Estimates, from a fitted model

For each compound: ML-estimated Debye temperature [K]; ML-estimated bulk modulus B [GPa]
YGe₆N₆ (P6/mmm), 490 119
Eu₃BTe₅, 160 35.7
CrTe2Sn2, 182 41.2
AgAuNiPtRh, 247 191
LaNSi₂, 420 105
YPt₂Ge₂, 195 145
La3B2Pt2N3, 290 153
Sc2Mn2F, 410 89
CeSi3Sc, 393 95
LiCa2Ag7, 206 60
Na₂In₂GePt₂S₁₀, 225 37.3
Mg₂PrPt₂, 204 88
Nb0.84Hf0.16, 242 155
AsCo₃Sn, 287 145
AgCuRb₂Se₆, 160 21.5
BiH₃, 147 13.4
ZrSb₁.₃₈₆Sc₀.₀₁₄Se₀.₅, 298 93
Ba₂Cu₂Co(SeO)₂, 225 66
TbAl₇Cu₃, 473 104
BaCoAsF, 297 66
NiSb6Rh, 239 91
Ca2V4PtF28, 246 17.8
TbPt₄Au, 252 202
Ti3InOAs, 355 135
NdRhGe₃, 297 103
V₅Os₂, 461 257
Ag₂GeIr (Fm-3m), 197 154
YFeSb, 278 81
Ag₃Bi₄In₃Te₁₂, 145 31.5
Ti₂H₂BN₁₀, 404 30.3
NaCrSe₄, 188 23.9
Pr(As₃Co)₄, 396 121